# Predictions of a model fitted to DFT for materials that may not exist (not simulated directly)

Compound	Space group	Method	Remark	Result
a-SnBiOx (Sn:Bi = 70:30)	-	ML-r²SCAN	a learned potential made the glass	DC dielectric constant 17.9
a-Zn-B-O-N (cation ratio Zn:B = 77:23, N/(N+O) = 0.32)	-	ML-r2SCAN with HSE06's shift	a learned potential made the glass; this method failed a lab check	predicted Tauc gap energy E_T 2.60 eV
Ho15Tm5Lu12Se12S36	P222	ML-r²SCAN	-	modulus of rigidity 40.4 GPa
β-(InxGa1−x)2O3 (x = 0.125)/β-AlxIn1−xGaO3 (x = 0.5) heterojunction, (001) orientation, at the in-plane lattice constant of β-Al0.5Ga1.5O3	-	an ML model of a dielectric-dependent hybrid+SOC	this method failed a lab check	conduction-band edge of β-Al0.5In0.5GaO3 above that of β-In0.25Ga1.75O3 0.11 eV
amorphous Nb51Y20Si15La14 oxide	-	ML-r2SCAN+rVV10	a learned potential made the glass	density (d) 4.76 g cm⁻³
bilayer CrSbS4	-	ML-r2SCAN+rVV10	this method failed a lab check	reversible work of separation per unit interface area 0.272 J m-2
a-MgTe (atomic ratio Mg:Te = 30:70)	-	ML-r²SCAN	a learned potential made the glass	DC dielectric constant 19.5
monoclinic HfGe2PbO6	P2_1/c, #14	ML-r2SCAN+rVV10	-	direction-averaged phonon thermal conductivity of the isotopically pure crystal at 300 K from the Boltzmann transport equation with r2SCAN 1.87 W/(m K)